crystal & method & remark & result \\
\hline
melt-quenched amorphous Ge$_{0.12}$Sb$_{0.04}$S$_{0.84}$ & ML-r2SCAN with HSE06's shift & a learned potential made the glass; this method failed a lab check & predicted Tauc-plot optical bandgap 2.30 eV \\
amorphous Ga52C21H27 at 2.415 g/cm³ & ML-r2SCAN+rVV10 & a learned potential made the glass & modulus of elasticity 148 GPa \\